Machine-learning estimates, not calculations

ML-predicted DFT-HSE06 run on monoclinic zirconia, Ca dopant on a Zr site adjacent to a Mg dopant on a Zr site (remark: shallow levels aren't counted) finished: (4-/2-) transition level above the valence band = 2.05 eV
ML-estimated DFT-r2SCAN run on bixbyite scandium oxide (space group Ia3̄), diffusion of Sc-site Mo via Sc vacancies, neutral charge state finished: migration barrier = 3 eV